Machine-learning estimates, not calculations

wurtzite gallium nitride (P6_3mc, no. 186), Mn_Ga–S_N pair by ML-HSE → pair binding energy (neutral pair from neutral constituents, energy cost of separating the pair) 2.45 eV